Estimated by a model fitted to DFT

Task: estimate the surrogate r2SCAN result for diffusing F interstitials [+1] in GaN (wurtzite).
Answer: diffusion barrier 1.71 eV

Q: What does ML-HSE06 give for Ca occupying one Zn site paired with Ca substituting for Zn at nearest-neighbour distance in crystalline InGaZnO4, with Ga and Zn ordered in rows?
A: The binding energy of the +1 complex is 0.07 eV.

Task: estimate the ML-r2SCAN result for Ar interstitial with charge 0 in cuprite Cu2O.
Answer: activation energy for migration 0.3 eV

Q: What does estimated HSE06 give for the first-neighbour pair formed by Mo occupying one Ga site and the Ga monovacancy in zinc-blende GaP in F-43m (remark: shallow levels aren't counted)?
A: The -1/-2 level relative to the VBM is 1.23 eV.

Q: What does ML-HSE06 give for interstitial chromium beside boron in place of one silicon atom in SiGe, ordered as zinc blende (the real alloy is random)?
A: The binding energy (positive if they attract) (B_Si(-1) + Cr_i(+2) → B_Si–Cr_i(+1)) is 0.87 eV.

Q: What does surrogate HSE06 give for Nb on Zr's site next to W on Zr's site in monoclinic ZrO2?
A: The complex binding energy for total charge -2 is -0.08 eV.

Q: What does ML-predicted HSE06 give for hafnium at a germanium site beside a B_Ge substitution in quartz-type GeO2?
A: The binding energy with pair and constituents neutral is 0.54 eV.

Q: What does estimated HSE06 give for one Ta atom in place of a host W atom as a nearest neighbour of Mn on the W sublattice in 2H-WS2 in P63/mmc (remark: shallow levels aren't counted)?
A: The location of ε(0/-1) above the valence band edge is 0.88 eV.